Ag2Sr3Te4 in P-43m; ML-r2SCAN+rVV10; enthalpy of formation: -1.28 eV atom⁻¹
Nb2Se/GaAs(100); ML-r2SCAN with HSE06 band edges (remark: this method failed a lab check); n-SBH: 0.70 eV